calcium tantalum oxide Ca6TaO12 in R-3, no. 148 / ML-DFT (r2SCAN) / ΔEf -2.8 eV per atom
β-(InxGa1−x)2O3 (x = 0.125)/β-(AlxGa1−x)2O3 (x = 0.375) interface grown on β-In0.5Ga1.5O3(010) / an ML model of a dielectric-dependent hybrid+SOC (remark: this method failed a lab check) / band offset CBM(β-Al0.75Ga1.25O3) − CBM(β-In0.25Ga1.75O3) 0.8 eV
YIn3 contact on Ge(111) / ML-r²SCAN with HSE06 band edges (remark: this method failed a lab check) / electron Schottky barrier 0.4 eV
Pd-Pt-In compound PdPtIn2 in P-3m1, no. 164 / ML-DFT (r2SCAN) / estimated band gap Eg 0.0 eV
Al-Au-Cd compound Al3Au6Cd in P2_1/m, no. 11, (010) surface plane / ML-DFT (r2SCAN) / surface energy per unit area 0.8 J m-2
gold thallium arsenide Au5TlAs in P4/mmm, no. 123 / ML-DFT (r2SCAN) / room-temperature resistivity 24 uOhm cm
ZnAlSbTe(01-18) in R3m, no. 160 / ML-DFT (r2SCAN) / surface energy per unit area 0.5 J m-2
amorphous Ge–Sb–Te–Se (33 at.% Ge, 26 at.% Sb, 35 at.% Te and 6 at.% Se) / ML-r²SCAN+rVV10 (remark: a learned potential made the glass) / ρ 5.6 g/cc
C13H13Cl2NO in P21 / ML-r²SCAN+rVV10 (remark: without LO-TO splitting) / highest Γ-point phonon frequency 3217 cm⁻¹
monolayer PtSe2 on Ni(111) / ML-r²SCAN+rVV10 / Wad (unrelaxed) 1.6 J m-2
KBaP2Se6 in P2_1, no. 4 / ML-DFT (r2SCAN) / bulk modulus B 17 GPa
InCu8Sb3F32 in P6_3/mcm, no. 193 / ML-hybrid DFT (HSE06) / estimated band gap Eg 0.0 eV
Fm-3m KF(100) on Immm LiC(011) / ML-r²SCAN+rVV10 (remark: this method failed a lab check) / work of separation W_sep 0.4 J m-2
CaAs2O6 in P-31m, no. 162 / ML-DFT (r2SCAN) / isotopically pure average lattice thermal conductivity at room temperature (r2SCAN, BTE) 17 W m-1 K-1
Ag3BSO2 in R32 / ML-DFT (r2SCAN) / estimated band gap Eg 1.0 eV
Ti-Hf compound TiHf3 in Fm-3m, no. 225 / ML-DFT (r2SCAN) / room-temperature resistivity 47 uOhm cm
amorphous SiO2/HfO2 with a mixed-oxide dipole layer (50% La, 50% Sn) / ML-DFT (r2SCAN) (remark: a learned potential made the glass; this method failed a lab check; the HfO2 is largely crystalline) / ΔVt -0.37 V
sodium tantalum oxide Na7TaO6 in R3, no. 146 / ML-DFT (r2SCAN) / shear modulus 32 GPa
amorphous Hf51La41Ta8 oxide / ML-r²SCAN+rVV10 (remark: a learned potential made the glass) / ρ 7.9 g/cc
Sb in R-3m, no. 166, Si in dilute solid solution / ML-r²SCAN+rVV10 / heat of solution ΔH_sol from the pure element 0.7 eV
Nb-Pd compound Nb2Pd in C2, no. 5, (112) surface plane / ML-DFT (r2SCAN) / surface energy per unit area 2.2 J m-2
titanium niobium oxide TiNbO3 in R-3, no. 148 / ML-hybrid DFT (HSE06) / estimated band gap Eg 0.8 eV
Pd-Ag compound Pd2Ag3 in Immm, no. 71, (010) surface plane / ML-r²SCAN+rVV10 / surface energy per unit area 1.5 J m-2
LaTh7Al24Fe16 in P4/mmm, (221) surface / ML-DFT (r2SCAN) / S adsorption energy (r2SCAN) -3.0 eV
InP/In0.5Al0.5As0.3125P0.6875 interface grown on InP(110) / ML-HSE06+SOC (remark: this method failed a lab check) / band offset CBM(In0.5Al0.5As0.3125P0.6875) − CBM(InP) 0.4 eV
gadolinium chromium oxide Gd2Cr3O12 in C2/c, no. 15 / ML-r²SCAN+U+rVV10, with HSE06's ε∞ / ε(0) 11
Ba7La3Al3PtS21 in P2_1, no. 4 / ML-r²SCAN+rVV10 (remark: without LO-TO splitting) / highest Γ-point phonon frequency 545 cm⁻¹
InxAl1−xAs (x = 0.75)/HgxMg1−xSe (x = 0.0625) interface grown on InP(001) / ML-HSE06+SOC (remark: this method failed a lab check) / band offset VBM(In0.75Al0.25As) − VBM(Hg0.0625Mg0.9375Se) 1.5 eV
W(110) [Im-3m]/tetragonal Cu2CdGeTe4(110), coincidence cell 2 / ML-r²SCAN+rVV10 (remark: this method failed a lab check) / work of separation W_sep 2.4 J m-2
neodymium neptunium oxide Nd6NpO12 in R-3, no. 148 / ML-DFT (r2SCAN) / bulk modulus B 138 GPa
BaIr(BO3)2 in R-3, no. 148 / ML-r²SCAN+rVV10 / shear modulus 37 GPa
SiSe2 in I-42d, no. 122, Al(Si) center / an ML model of the study of a defect (r²SCAN, against HSE06's band edges, with one trapped carrier's self-interaction removed) (remark: further charges may be stable) / defect formation energy for a midgap Fermi level, minimized over the allowed atomic chemical potentials -0.2 eV